crystal  space group  method  vibrational Helmholtz free energy at 600 K [meV per atom]
Zr$_2$Cd$_3$In$_4$Cu$_6$Sn$_3$S$_{18}$  #82  ML-r2SCAN  -167
C$_{14}$H$_{11}$NO$_3$  #4  ML-r²SCAN+rVV10  141
ZnSi$_2$Pd$_3$RuO$_{13}$  #123  ML-r2SCAN  -8
SnBrF  #62  ML-r²SCAN+rVV10  -207
Sr$_5$CuO$_3$(O$_2$)$_3$  #10  ML-r²SCAN+U  -86
Ag$_4$HgSi$_2$S$_7$  #9  ML-r2SCAN  -170
BaNiGaC  #129  ML-r2SCAN  -148
RaLa$_6$Ti$_3$O$_{16}$  #14  ML-r2SCAN  -77